NaNbO3/BiGaO3 on a (001) BiAl0.25Sc0.75O3 substrate; an ML model of a dielectric-dependent hybrid with spin–orbit coupling (remark: this method failed a lab check); conduction band step from NaNbO3 to BiGaO3 0.74 eV
V3Si on ZnSe(001); ML-r²SCAN; interfacial energy per unit area (γ_int) 0.94 J/m^2
Ag4Te3S2 (C2/m); ML-r2SCAN+rVV10; predicted band gap 0.00 eV
GaMgGeAs3 (Cc); ML-r2SCAN+rVV10; mh* 0.41 m0
Nb2CaO6 (P21/c), H_i; ML-HSE06 (remark: further charges may be stable); trap level Et − Ev (0/+1) 4.23 eV
IrNiGe2 (C2/m), V_Ir^0, Ir-rich; ML-r²SCAN; defect formation enthalpy ΔHf 1.73 eV
RuIn4MgY4 (Pm); ML-r²SCAN; intraband plasma frequency 2.61 eV
Ti11Tl2Tc2W (Cmcm), (041) surface; ML-r²SCAN; workfunction 3.71 eV
PbP2O6 (P21/c); ML-r²SCAN (remark: without LO-TO splitting); maximum zone-center phonon frequency (no LO-TO splitting) 1254 cm-1
C5H5Br2N3 (P42/nnm); ML-r2SCAN+rVV10; conduction-band effective mass 3.8 m0
Al2Ba6O (P21/c); ML-r²SCAN; intraband plasma frequency 1.22 eV
Y4La5BaTe8S2 (I-4), (1 1 0) facet; ML-r2SCAN+rVV10; surface energy per unit area 0.74 J/m^2